Ru(0001) on V-ended V3Si(111) (A15 structure) | ML-r2SCAN+rVV10 (remark: this method failed a lab check) | W_sep 4.93 J m⁻²
Ga (010) bonded to Ta2C (01−12) | ML-r2SCAN+rVV10 (remark: this method failed a lab check) | W_sep 3.12 J m⁻²
Cu3Au (111) bonded to corundum-type In2O3 (0001) | ML-r2SCAN+rVV10 (remark: this method failed a lab check) | W_sep 1.31 J m⁻²
Cu3Au(111) on TiAl-ended Ti3AlN(001) (antiperovskite structure) | ML-r2SCAN+rVV10 (remark: this method failed a lab check) | W_sep 3.15 J m⁻²
Sr (111) bonded to Hf-terminated SrHfO3 (010) | ML-r2SCAN+rVV10 (remark: this method failed a lab check) | W_sep 1.41 J m⁻²
Cu3Au (111) bonded to Si2N2O (010) | ML-r2SCAN+rVV10 (remark: this method failed a lab check) | W_sep 1.65 J m⁻²
Pb (111) bonded to ZnTiO3 (0001) | ML-r2SCAN+rVV10 (remark: this method failed a lab check) | W_sep 0.66 J m⁻²
Zn(0001) on Ni2Si(101) (Co2Si structure) | ML-r2SCAN+rVV10 (remark: this method failed a lab check) | W_sep 2.37 J m⁻²
Pt(001) on Nb2C(01−12) (anti-CdI2 structure) | ML-r2SCAN+rVV10 (remark: this method failed a lab check) | W_sep 4.88 J m⁻²
Pd(111) on Ta2C(0001) (anti-CdI2 structure) | ML-r2SCAN+rVV10 (remark: this method failed a lab check) | W_sep 5.62 J m⁻²
Cu3Au (111) bonded to polar orthorhombic hafnia-type ZrO2 (210) | ML-r2SCAN+rVV10 (remark: this method failed a lab check) | W_sep 1.05 J m⁻²
Fe (110) bonded to Re-terminated ReB2 (0001) | ML-r2SCAN+rVV10 (remark: this method failed a lab check) | W_sep 5.27 J m⁻²